| formula | symmetry | case | functional | formation energy of a pair of neighbouring anti-site defects [eV] |
|---|---|---|---|---|
| SrFeF5 | #14 | one strontium and one iron atom with their lattice sites swapped, charge: 0 | ML-r2SCAN+U | 2.57 |
| Zr2Al4Ge5 | #119 | one aluminum and one zirconium atom with their lattice sites swapped, charge: 0 | ML-r²SCAN | 1.29 |
| Hf3Co | #63 | one cobalt and one hafnium atom with their lattice sites swapped, charge: 0 | ML-r²SCAN | 2.24 |
| kesterite Ag2ZnSnS4 | - | one silver and one zinc atom with their lattice sites swapped, charge: 0 | ML-r²SCAN | 0.43 |
| Ru6Sn5Pd2 | P-62m | Pd and Ru on each other's sites, charge: 0 | ML-r²SCAN | -0.10 |
| Cd4PtO6 | #167 | one cadmium and one platinum atom with their lattice sites swapped, charge: 0 | ML-r²SCAN | 2.59 |
| LaNiSb | Pnma | Ni and La on each other's sites, charge: 0 | ML-r²SCAN | 4.27 |
| Y6Ge2AsS3 | #12 | one arsenic and one sulfur atom with their lattice sites swapped, charge: 0 | ML-r2SCAN+rVV10 | 0.04 |
| CuIn3 | #62 | one indium and one copper atom with their lattice sites swapped, charge: 0 | ML-r²SCAN | 1.07 |
| K3Na3CuSi10As9 | #2 | one copper and one silicon atom with their lattice sites swapped, charge: 0 | ML-r2SCAN+rVV10 | 1.35 |
| Hf3RhZn5 | #189 | one zinc and one rhodium atom with their lattice sites swapped, charge: 0 | ML-r²SCAN | 0.47 |
| Pd2In | Pnma | In and Pd on each other's sites, charge: 0 | ML-r²SCAN | 1.35 |
| Mn3Zn | Fm-3m | Mn and Zn on each other's sites, charge: 0 | ML-r²SCAN | 0.30 |
| Be2AlPN4 | #115 | one beryllium and one nitrogen atom with their lattice sites swapped, charge: 0 | ML-r²SCAN | 9.42 |
| Sc2AsTe | R3m | Te and Sc on each other's sites, charge: 0 | ML-r²SCAN | 6.35 |
| Mg7Zr2C7N16 | #225 | one magnesium and one zirconium atom with their lattice sites swapped, charge: 0 | ML-r²SCAN | 0.56 |